Machine-learning estimates, not calculations

Q: What does surrogate HSE06 give for the In_Mg-Co_i complex in periclase (MgO) (remark: shallow levels aren't counted)?
A: The ε(+1/0) above the valence band maximum is 5.54 eV.

Q: What does ML-HSE06 give for Ga on Al's site next to interstitial Li in theta-Al2O3 (remark: shallow levels aren't counted)?
A: The +1/-1 ionization level above the VBM is 5.93 eV.

Q: What does ML-estimated HSE06 give for the F_O-Li_Si complex in α-quartz SiO2?
A: The binding energy (positive if they attract) (Fermi level at the valence band's top) is 1.37 eV.

Q: What does ML-estimated HSE06 give for a nearest-neighbor pair of O on the Ti site and substitutional Fe on the Ti sublattice in anatase (TiO2)?
A: The fixed-charge binding energy (q = +1) is 0.4 eV.

Task: estimate the ML-estimated HSE06 result for the Be_Hf-F_i pair in monoclinic HfO2.
Answer: fixed-charge binding energy (q = -1) 1.98 eV

Q: What does ML-predicted HSE06 give for silver substituting for silicon paired with a missing nitrogen atom in beta-Si3N4 (P63/m) (remark: shallow levels aren't counted)?
A: The transition level above valence band (-3/-4) is 5.06 eV.

Task: estimate the ML-estimated HSE06 result for a complex of silicon on the gallium site and a Fe_i interstitial in β-Ga2O3.
Answer: complex binding energy with E_F at the host's own trapped hole's level -0.74 eV

Q: What does surrogate HSE06 give for migration of the vanadium interstitial in zincblende BAs (q=+1)?
A: The migration barrier is 2.37 eV.

Task: estimate the ML-HSE06 result for the nearest-neighbour pair of the Fe_i defect and the As monovacancy in zinc-blende GaAs.
Answer: binding energy when E_F lies at the conduction band's bottom 1.22 eV

Q: What does surrogate HSE06 give for Cr(i)^+2 in bixbyite In2O3?
A: The migration barrier is 0.99 eV.

Q: What does estimated HSE06 give for the Br-on-N substitution immediately neighbouring C at a site normally held by Al in w-AlN (remark: shallow levels aren't counted)?
A: The ε(+2/+1) − E_V is 2.53 eV.

Q: What does ML-estimated HSE06 give for B atom at an interstitial site in charge state -1 in Y2O3 (Ia-3) (bixbyite)?
A: The activation energy for migration is 1.9 eV.

Q: What does surrogate HSE06 give for substitutional Zn on the Hf site with Ta at a site normally held by Hf as its nearest neighbour in HfZrO4 (Pc) (an ordered alloy)?
A: The binding energy for Ta_Hf(-3) + Zn_Hf(-2) → Ta_Hf–Zn_Hf(-5) is -0.55 eV.

Task: estimate the estimated HSE06 result for substitutional P on the Sb sublattice next to a Li interstitial in cubic GaSb.
Answer: equilibrium binding energy at mid-gap -0.06 eV

Task: estimate the surrogate HSE06 result for substitutional Na on the Ca site paired with one As atom in place of a host F atom at nearest-neighbour distance in fluorite CaF2 (remark: shallow levels aren't counted).
Answer: thermodynamic charge transition level (+1/0) from the valence band 3.89 eV

Task: estimate the ML-predicted HSE06 result for a single W atom replacing B next to B at a site normally held by N in h-BN (remark: shallow levels aren't counted).
Answer: 0/-1 transition level relative to the CBM (downward) 1.57 eV

Task: estimate the ML-predicted HSE06 result for a complex of Hf replacing a Sr atom and an Y atom occupying a Sr site in tetragonal SrTiO3.
Answer: pair binding energy (Hf_Sr(+1) + Y_Sr(+1) → Hf_Sr–Y_Sr(+2)) -0.13 eV

Task: estimate the surrogate HSE06 result for a Ge_Zn substitution next to substitutional P on the In sublattice in InGaZnO4 (P2/m) (an ordered alloy).
Answer: binding energy with the Fermi level at the valence band's top -0.85 eV

Q: What does ML-HSE06 give for Ga interstitial in the -1 charge state in AlAs (zinc-blende)?
A: The long-range migration barrier is 1.17 eV.

Q: What does ML-predicted HSE06 give for the 1NN complex of Ag on the Si sublattice with S occupying one Si site in 4H-SiC?
A: The energy released by the reaction Ag_Si(-2) + S_Si(0) → Ag_Si–S_Si(-2) is 1.71 eV.

Task: estimate the ML-r2SCAN result for the 0 state of the interstitial Ru atom in germanium.
Answer: diffusion barrier 0.71 eV

Q: What does surrogate HSE06 give for the first-neighbour pair formed by the P-on-Si substitution and Zn at a site normally held by Si in orthorhombic Si2N2O?
A: The neutral binding energy is 5.6 eV.

Q: What does ML-predicted HSE06 give for the +1 state of interstitial Ru in YOF (R-3m) (rhombohedral)?
A: The hopping barrier for long-range diffusion is 2.06 eV.

Task: estimate the ML-HSE06 result for Ga substituting for Zn and substitutional Mg on the Zn site on neighbouring sites in zinc-blende ZnSe.
Answer: complex binding energy, Ga_Zn(+1) + Mg_Zn(0) → Ga_Zn–Mg_Zn(+1) 0.09 eV